Crystal, Space group, System, Functional, Median mean free path of heat carriers [nm]
ordered GeSe0.5Te0.5, Pmc21, T = 300 K, ML-r2SCAN+rVV10, 7.4
spinel cobalt gallate, -, T = 300 K, ML-r2SCAN, 169
ordered AgGa0.5Al0.5Se2, I-4, T = 300 K, ML-r2SCAN, 5.5
Ag2BeSiTe2S2, Pm, T = 300 K, ML-r2SCAN, 12.5
Y2(HPO3)3, P63/m, T = 300 K, ML-r2SCAN, 11.7
CaMnRhO6, P312, at 300 K, ML-r2SCAN, 23.9
Sr3BiO3F3, Pnma, T = 300 K, ML-r2SCAN, 26.4
BaNaTiS3, Cmcm, T = 300 K, ML-r2SCAN, 11.3